Estimates from a network trained on simulations for materials that may not exist (not calculations)

When the AlP(001)/VRh3 interface is calculated with ML-r2SCAN, the interfacial energy is 0.29 J/m^2.